A fitted model's guesses for materials that may not exist

We ran ML-r2SCAN+U shifted to the HSE06 gap on triclinic Cr$_2$Mo$_5$O$_{13}$ (space group No. 2) and found that its direct optical absorption onset E$_{onset}$ at 1 μm⁻¹ is 1.38 eV.

When monoclinic SnGeSe$_3$ (space group No. 14) is calculated with ML-r2SCAN+rVV10, the electron effective mass along the c axis is 0.51 m_0.

We ran ML-r2SCAN+rVV10 on Sc4As2S3 (space group P-3m1) (at 300 K) and found that its lattice thermal conductivity κ$_L$ for 100 nm grains is 5.8 W/mK.

We ran ML-r2SCAN+rVV10 with HSE06 band edges on the H$_{i}$ defect in orthorhombic Cd$_4$Te$_3$S (space group No. 31) (at the allowed chemical potentials that minimize its formation energy) (remark: further charges may be stable) and found that its defect formation energy of the -1 charge state for E$_F$ at the valence band edge is 3.25 eV.

When VNbCoPt (space group Pmmm) is calculated with ML-r2SCAN meta-GGA, the imaginary dielectric function ε$_2$ (interband only) at 3 eV is 20.4.

When trigonal LaNbPtP$_2$ (space group No. 164) is calculated with ML-r2SCAN meta-GGA, the figure of merit ρ$_{0λ}$ is 30.6 ×10⁻¹⁶ Ω m².

When hexagonal SbSr$_2$Ni (space group No. 189) is calculated with ML-r2SCAN meta-GGA, the spin polarization of the current is -3 %.

When trigonal ZnIn$_2$Sn$_2$ (space group No. 164) is calculated with ML-r2SCAN meta-GGA, the D(E$_F$) is 0.432 per eV per atom.

We ran ML-r2SCAN meta-GGA on cubic DySc$_{13}$ (space group No. 226) and found that its 44 component of the elastic stiffness tensor in Voigt notation is 35.9 GPa.

When Cu2CdSiSeS3 (space group P-1) is calculated with ML-HSE06 hybrid DFT, the real part of the refractive index is 2.48.

When rhombohedral Li$_2$V$_3$Co (space group No. 166) is calculated with ML-r2SCAN meta-GGA, the cohesive energy of the solid is 3.49 eV atom⁻¹.

When cubic Ba$_2$FeGa$_6$ (space group No. 225) is calculated with ML-r2SCAN meta-GGA, the imaginary dielectric function ε$_2$ (interband only) at 0.5 eV is 42.5.

When orthorhombic NiIn$_6$Te$_4$ (space group No. 63) is calculated with ML-r2SCAN meta-GGA, the D(E$_F$) is 0.300 per eV per atom.

We ran ML-r2SCAN+rVV10 on monoclinic Sr$_8$La$_7$Er$_{16}$SnSe$_{28}$O$_4$ (space group No. 6) and found that its R at λ = 450 nm is 17.1 %.

When amorphous tellurium niobium scandium oxide (Nb/(Te+Nb+Sc) = 0.17, Sc/(Te+Nb+Sc) = 0.11) is calculated with ML-r2SCAN+rVV10 (remark: a learned potential made the glass), the average nearest-neighbor bond length is 1.978 Å.

When K7RbFe8Pd8 (space group P-62m) is calculated with ML-r2SCAN meta-GGA, the Pugh's ratio B/G is 2.45.